compound, theory, remark, result
amorphous P63Sc21Si16 oxide, ML-r2SCAN+rVV10, a learned potential made the glass, mass per unit volume 2.65 g/cm³
"monoclinic NdSe2(100) on a hexagonal Pd2Si(0001) substrate, lattice match 2", ML-r2SCAN+rVV10, this method failed a lab check, work of interfacial separation 1.41 J/m^2